Machine-learning estimates, not calculations

hexagonal Tm(0001)/cubic Ir(111) interface | ML-estimated r²SCAN+rVV10 | ideal work of separation: 5.08 J/m2
B2 PrCd(100)/rhombohedral B$_{13}$C$_2$(01$\bar{1}$2) interface | ML-estimated r²SCAN+rVV10 | ideal work of separation: 3.88 J/m2
cubic Nb$_3$Al$_2$C(100)/rock-salt NbN(100) interface | ML-estimated r²SCAN+rVV10 | ideal work of separation: 3.58 J/m2
Fm-3m Co2MnSi(110) on R-3m Ba3V2O8(01-12) | ML-estimated r²SCAN+rVV10 (remark: this method failed a lab check: work of separation) | ideal work of separation: 0.76 J/m2
tetragonal BaS$_3$(101)/cubic Ge(111) interface | ML-estimated r²SCAN+rVV10 | ideal work of separation: 1.01 J/m2
P63/mmc Nb2GaC(0001) on Fm-3m Pd(100) | ML-estimated r²SCAN+rVV10 | ideal work of separation: 5.53 J/m2
face-centered cubic Rh(111)/cubic Ca$_3$BiN(110) interface | ML-estimated r²SCAN+rVV10 (remark: this method failed a lab check: work of separation) | ideal work of separation: 1.54 J/m2
Fm-3m Co(111) on R-3 CaPtF6(01-12) | ML-estimated r²SCAN+rVV10 (remark: this method failed a lab check: work of separation) | ideal work of separation: 0.85 J/m2
Sn(100) deposited on YB-terminated YB$_2$(11$\bar{2}$1) (aluminium diboride type) | ML-estimated r²SCAN+rVV10 (remark: this method has passed no lab check, and failed one on pairs that react) | ideal work of separation: 1.66 J/m2
P4/mmm CoPt(001) on R-3m RbDyO2(10-11) | ML-estimated r²SCAN+rVV10 (remark: this method failed a lab check: work of separation) | ideal work of separation: 0.6 J/m2
hexagonal Zr$_5$Si$_3$(10$\bar{1}$0)/B2 SmRh(110) interface | ML-estimated r²SCAN+rVV10 | ideal work of separation: 3.08 J/m2
orthorhombic ScSi(010)/trigonal CaMg$_2$N$_2$(0001) interface | ML-estimated r²SCAN+rVV10 (remark: this method failed a lab check: work of separation) | ideal work of separation: 1.15 J/m2